Surrogate-model predictions

We ran ML-estimated r²SCAN+rVV10 on the cubic CaO(100)/rock-salt NaI(100) interface and found that its interface separation energy is 0.29 J/m2.
We ran ML-estimated r²SCAN+rVV10 on Pt(001) on Nb-ended NbB2(0001) (aluminium diboride structure) (remark: this method has passed no lab check, and failed one on pairs that react) and found that its work of interfacial separation per unit area is 6.86 J/m2.
When a film of Al(111) on VN(001) is calculated with ML-estimated r²SCAN+rVV10 (remark: this method has passed no lab check, and failed one on pairs that react), the work of interfacial separation per unit area is 1.44 J/m2.
When the orthorhombic Nb5B6(010)/rhombohedral NaRhO2(0001) interface is calculated with ML-estimated r²SCAN+rVV10 (remark: this method failed a lab check: work of separation), the interface separation energy is 0.74 J/m2.
We ran ML-estimated r²SCAN+rVV10 on the B20 PdGa(111)/rhombohedral RbLuO2(0001) interface (remark: this method failed a lab check: work of separation) and found that its interface separation energy is 0.63 J/m2.
When the tetragonal Hf3Ge(100)/rhombohedral RbLaO2(10-14) interface is calculated with ML-estimated r²SCAN+rVV10 (remark: this method failed a lab check: work of separation), the interface separation energy is 1.59 J/m2.
When the cubic Nb3Ge(110)/tetragonal MnPd(110) interface is calculated with ML-estimated r²SCAN+rVV10, the interface separation energy is 3.51 J/m2.
When CuAu(101) on Ta3N5(011) (pseudobrookite structure) is calculated with ML-estimated r²SCAN+rVV10 (remark: this method failed its lab check), the work of interfacial separation per unit area is 1.3 J/m2.
When the orthorhombic Pd3Te2(110)/hexagonal PtSn(10-11) interface is calculated with ML-estimated r²SCAN+rVV10, the interface separation energy is 2.11 J/m2.
When the tetragonal Hf3Ge2(110)/cubic InP(110) interface is calculated with ML-estimated r²SCAN+rVV10 (remark: this method failed a lab check: work of separation), the interface separation energy is 2.5 J/m2.
We ran ML-estimated r²SCAN+rVV10 on the hexagonal Ti2InN(10-10)/cubic RbCl(100) interface (remark: this method failed a lab check: work of separation) and found that its interface separation energy is 0.18 J/m2.
We ran ML-estimated r²SCAN+rVV10 on P63/mmc Mo2GaC(0001) on Pnnm In4Te3(010) (remark: this method failed a lab check: work of separation) and found that its interface separation energy is 1.75 J/m2.
We ran ML-estimated r²SCAN+rVV10 on the monoclinic Pt6Si5(001)/trigonal HfS2(0001) interface (remark: this method failed a lab check: work of separation) and found that its interface separation energy is 1.11 J/m2.
We ran ML-estimated r²SCAN+rVV10 on the tetragonal MoSi2(101)/cubic Cs2GeF6(111) interface (remark: this method failed a lab check: work of separation) and found that its interface separation energy is 0.44 J/m2.
We ran ML-estimated r²SCAN+rVV10 on the fcc Cu(110)/tetragonal Sr3Ti2O7(001) interface (remark: this method failed a lab check: work of separation) and found that its interface separation energy is 1 J/m2.
When the NiAs-type RhTe(10-11)/hexagonal Sc5Si3(0001) interface is calculated with ML-estimated r²SCAN+rVV10, the interface separation energy is 3.18 J/m2.
We ran ML-estimated r²SCAN+rVV10 on Ibam Na3AgO2(011) on I41/a CaMoO4(101) and found that its interface separation energy is 0.91 J/m2.
When Pm-3m YZn(100) on Fd-3m YPt2(110) is calculated with ML-estimated r²SCAN+rVV10, the interface separation energy is 3.59 J/m2.
We ran ML-estimated r²SCAN+rVV10 on the AlB2-type YSi2(10-11)/orthorhombic Co2Si(100) interface and found that its interface separation energy is 3.92 J/m2.
When the hexagonal Al5C3N(0001)/trigonal Er2O2Se(0001) interface is calculated with ML-estimated r²SCAN+rVV10, the interface separation energy is 1.07 J/m2.
We ran ML-estimated r²SCAN+rVV10 on the cubic MgPd(100)/hexagonal Li3As(0001) interface (remark: this method failed a lab check: work of separation) and found that its interface separation energy is 1.56 J/m2.
We ran ML-estimated r²SCAN+rVV10 on a film of Mo(110) on RuO2(101) (remark: this method has passed no lab check, and failed one on pairs that react) and found that its work of interfacial separation per unit area is 4.5 J/m2.
When a film of Ni(001) on RuB2(210) is calculated with ML-estimated r²SCAN+rVV10 (remark: this method has passed no lab check, and failed one on pairs that react), the work of interfacial separation per unit area is 4.1 J/m2.
We ran ML-estimated r²SCAN+rVV10 on C2/m As2Te3(100) on P63mc ZnO(10-10) and found that its interface separation energy is 0.36 J/m2.
We ran ML-estimated r²SCAN+rVV10 on the cubic Ir3Ge7(110)/cubic YbHg(110) interface and found that its interface separation energy is 2.41 J/m2.
When the hexagonal NbSe2(0001)/tetragonal TaAs(101) interface is calculated with ML-estimated r²SCAN+rVV10, the interface separation energy is 0.85 J/m2.
We ran ML-estimated r²SCAN+rVV10 on the trigonal Ti6O(0001)/tetragonal CuGaSe2(101) interface (remark: this method failed a lab check: work of separation) and found that its interface separation energy is 2.69 J/m2.
When the MAX-phase Ti2AlN(0001)/monoclinic Sr2B2O5(100) interface is calculated with ML-estimated r²SCAN+rVV10 (remark: this method failed a lab check: work of separation), the interface separation energy is 1.04 J/m2.
We ran ML-estimated r²SCAN+rVV10 on the cubic SrF2(111)/orthorhombic TaVO5(010) interface and found that its interface separation energy is 0.45 J/m2.
We ran ML-estimated r²SCAN+rVV10 on the cubic Co2MnGa(110)/monoclinic Ti8Se3(001) interface and found that its interface separation energy is 3.32 J/m2.
We ran ML-estimated r²SCAN+rVV10 on Pm-3m YB6(111) on P-31c Ti3O(0001) and found that its interface separation energy is 4.04 J/m2.
We ran ML-estimated r²SCAN+rVV10 on the marcasite-type CuSe2(101)/orthorhombic Zn2SnO4(001) [spinel (100)] interface (remark: this method failed a lab check: work of separation) and found that its interface separation energy is 0.85 J/m2.